A fitted model's guesses (not first-principles results).

Na6Sc3In3Ga2Se15 [P2/m]
functional: ML-HSE06+D3
static dielectric constant: 16.5

platinum(111)/tungsten disilicide (001)
functional: ML-r²SCAN+rVV10
remark: this method failed a lab check
work of separation: 4.84 J/m²

orthorhombic W2CoIr5 [Amm2]
functional: ML-r2SCAN
estimated band gap: 0.00 eV

Cs2VSeS2 [C2/m]
functional: ML-r²SCAN+rVV10
estimated band gap: 0.86 eV

CsNiScS3 [Cmcm], (130) surface
functional: an ML model of the study of adsorption in HSE06+D4 (starting from r²SCAN+rVV10's structures)
adsorption energy of H by HSE06+D4: 0.07 eV

Pd5In3/cadmium selenide (0001) interface
functional: ML-r²SCAN with HSE06 band edges
remark: this method failed a lab check
electron barrier: -0.01 eV

a-SiO2/a-HfO2 interface with P–Na oxide interlayer (cation ratio 75:25)
functional: ML-r2SCAN
remark: a learned potential made the glass; this method failed a lab check; the HfO2 is largely crystalline
threshold shift: -0.829 V

niobium dihydride/gallium phosphide (110) interface
functional: ML-r2SCAN
interface energy: 0.94 J/m²

tetragonal Sr2TiSiO6 [P4/mmm]
functional: ML-HSE06
estimated band gap: 3.25 eV

amorphous Pb60Zr40 oxide
functional: ML-r²SCAN+rVV10
remark: a learned potential made the glass
density: 7.07 g/cm³

Ba0.5Pb0.5HfO3/lanthanum scandate heterojunction, (001) orientation, at the in-plane lattice constant of Ba0.5Pb0.5SnO3
functional: an ML model of a dielectric-dependent hybrid with spin–orbit coupling
remark: this method failed a lab check
hole barrier from the first layer into the second: 0.39 eV

ML molybdenum diselenide in contact with Td-WTe2
functional: ML-r²SCAN+rVV10 with HSE06 band edges
remark: this method failed a lab check
electron barrier: 0.84 eV

monoclinic RbNbCl3 [C2/c]
functional: ML-r²SCAN+U+rVV10
mean electron effective mass: 12.3 electron masses

(100) orthorhombic Ra3Cr2BiAuSe7 surface [Aem2]
functional: ML-r²SCAN+rVV10
ionization potential: 4.28 eV

cotunnite-type magnesium dihydride, missing H atom
functional: ML-r²SCAN with HSE06 band edges
remark: further charges may be stable
transition level above valence band (0/-1): 3.83 eV

RbSrLaBr6 [P-31c]
functional: ML-r²SCAN and r²SCAN+rVV10
static dielectric constant: 5.89